These calculated values have been blurred a little, so none is exact.

Turning to the interface of AlGaSb (Al fraction 0.5625) with InGaSb (In fraction 0.1875) on GaSb(001), the approximate HSE06 + SOC conduction band lineup (In0.1875Ga0.8125Sb measured from Al0.5625Ga0.4375Sb) amounts to about -0.4 eV.
The Wad (unrelaxed) for monolayer α-In2Se3 (tetrahedral In down) on Ti3C2Cl2, according to approximate r2SCAN+rVV10, is 0.4 J/m2.
Method: approximate HSE06; property: pairing energy (positive means attraction) for (Si_Sc–Si_Sc)^{0} formed from Si_Sc^{-} + Si_Sc^{+}; structure: a nearest-neighbor Si_Sc–Si_Sc pair in C-type Sc2O3; value: about 0.81 eV.
Our approximate r2SCAN+rVV10 estimate of the Wad (unrelaxed) for 1L WS2 on a Mg(0001) electrode is 0.25 J/m2.
Evaluating the (0/+) thermodynamic transition level above the valence band edge for a nearest-neighbor Mg_Si–C_N pair in β-Si3N4 (remark: C_N–Mg_Si can rearrange into a lower defect) with approximate HSE06 gives about 0.43 eV.
For reference, the approximate HSE06 + SOC conduction band lineup (In0.0625Al0.9375As0.9375Sb0.0625 measured from Al0.5625Ga0.4375P0.25Sb0.75) for the interface of Al0.5625Ga0.4375P0.25Sb0.75 with In0.0625Al0.9375As0.9375Sb0.0625 on InP(110) is -0.18 eV.
For a nearest-neighbor V_O–V_Ga pair in beta-Ga2O3 (remark: v_Ga–v_O can rearrange into a lower defect), the (−/0) thermodynamic transition level above the valence band edge expected from approximate r²SCAN is about 1.0 eV.
System: Pmmn Cu3Sn(100) on I-42d AgInSe2(101) (remark: this method failed a lab check: a barrier's change between two metals on one substrate); functional: approximate r2SCAN+rVV10 with HSE06 band edges; Schottky barrier Φp: 1.7 eV.
Modelling a nearest-neighbor O_C–C_Si pair in beta-SiC with approximate HSE06, one finds that the pairing energy (positive means attraction) for neutral pair from neutral constituents is about 1.9 eV.
The conduction band lineup (AlAs0.8125Sb0.1875 measured from In0.625Ga0.375As0.875Sb0.125) that approximate HSE06 + SOC assigns to In0.625Ga0.375As0.875Sb0.125/AlAs0.8125Sb0.1875 on InP(110) is about 0.42 eV.
Next is Ga- or In-site Mg at the In0.5Ga0.5As-on-InP(001) interface (1.43×10¹⁴/cm²), where approximate HSE06 puts the bulk-to-interface segregation energy ΔE_seg (In0.5Ga0.5As bulk reference) at 0.1 eV.
[approximate HSE06] The pairing energy (positive means attraction) for neutral pair from neutral constituents for C on Al's site next to Ti on Al's site in alpha-Al2O3 (R-3c) (remark: C_Al–Ti_Al(0) has rearranged away from the named sites) is about 1.48 eV.
Next is Sb migration by the interstitial mechanism in WS2 (P63/mmc, bulk 2H, charge 0, unpaired electrons: 1) (remark: r2SCAN's barrier changed by -0.34 eV from the smaller supercell to the larger, so it may not be converged in the cell's size), where approximate r²SCAN puts the Em in the (0 0 1) plane at 1.00 eV.
System: Pt-vacancy-assisted migration of Pt-site Mg in cubic Pt (Fm-3m, No. 225, fcc); functional: approximate r²SCAN; activation energy for diffusion: 2.3 eV.
